{"formula": "Zr₂MoCu", "sg": "P4/mmm, #123", "xc": "ML-r2SCAN", "formation energy [eV atom⁻¹]": -0.1}